Approximate values: calculated results with some random noise added.

Applied to C on Al's site next to La on Al's site in α-Al2O3 (R-3c) (remark: C_Al–La_Al(-4) has rearranged away from the named sites; the host may rearrange around C_Al–La_Al(-4); C_Al–La_Al(-4) may not be converged; C_Al–La_Al(-5) can rearrange into a lower defect; C_Al–La_Al(-5) has rearranged away from the named sites; the host may rearrange around C_Al–La_Al(-5); C_Al–La_Al(-5) may not be converged), approximate HSE06 gives the transition level above valence band (-4/-5) as 6.6 eV.
According to approximate r2SCAN+rVV10 with HSE06 band edges, the hole barrier from the lower sheet into the upper for a MoSe₂/GeBi₂Te₄ van der Waals heterostructure (remark: this method failed a lab check: barrier for holes) equals about 0.5 eV.
Result for B for Si in plane 4 (site 1, with 4 Si as neighbours) at a contact of amorphous Ti0.50Si0.50 on Si, sample 26, approximate r2SCAN (VASP, relaxed, k points: 4) level, shift of the electron barrier: about 0.40 eV.
For a S–Ga defect pair (S_O–Ga_Zn) in B4 OZn, we find the approximate r2SCAN lowest energy found relative to the nearest pair (charge +1, 3.79 Å apart) to be about -0.2 eV.
As for the GaSb/AlSb heterojunction (substrate: Al₀.₇₅Ga₀.₂₅Sb(001)), the hole barrier from the first layer into the second with approximate HSE06 + SOC comes out at about 0.37 eV.
The table lists the approximate HSE06 transition level below conduction band (0/-1) for a Sn–Ba defect pair (Sn_Hf–Ba_Hf) in monoclinic HfO₂ (remark: the host may rearrange around Ba_Hf–Sn_Hf(0)) as about 3.61 eV.
Method: approximate r2SCAN+rVV10 with HSE06 band edges; property: valence offset (film less substrate); structure: SiC(100) [F-43m] on a Sr₂ZnN₂(001) substrate; value: about -1.60 eV.
Approximate r2SCAN | a Cu–Ge defect pair (Cuᵢ–Ge_Si) in α-quartz O₂Si | metastable transition level above valence band (+1/0) | about 4.31 eV
Applied to diffusion of the Sn_Mg-V_Mg complex in rock salt MgO (No. 225, charge state 0), approximate HSE06 gives the top of the highest hop in which the guest moves as 3.18 eV.
For reference, the approximate HSE06 binding energy (positive if they attract) (As_Si(+1) + B_Si(0) → As_Si–B_Si(+1)) for a B–As defect pair (B_Si–As_Si) in low quartz (O₂Si) is 0.24 eV.
The metastable transition level above valence band (+2/+1) for a substitutional N impurity at the O site (N_O) in rutile GeO₂ (No. 136), according to approximate HSE06, is about 0.2 eV.
Applied to a H–P defect pair (Hᵢ–P_Ge) in alpha-quartz GeO₂ (No. 152) (remark: the host may rearrange around P_Ge–H_i(0)), approximate HSE06 gives the transition level below conduction band (+2/0) as about 0.9 eV.
With exchange and correlation described by approximate r2SCAN, the upper bound on the migration barrier (in all three dimensions) for Siᵢ diffusion in wurtzite GaN (No. 186, charge state +4) (remark: In r2SCAN another form that isn't compact lies up to 0.1 eV below the one that the barrier counts from) is about 2.1 eV.
The table lists the approximate r2SCAN+rVV10 with HSE06 band edges electron barrier from the lower sheet into the upper for an In2Se3-tet/HfS₃ van der Waals heterostructure as 0.3 eV.
The short answer is that the approximate r2SCAN migration barrier (in all three dimensions) for Feᵢ diffusion in bixbyite O₃Sc₂ (No. 206, charge state +3, unpaired electrons: 5) is about 1.97 eV.
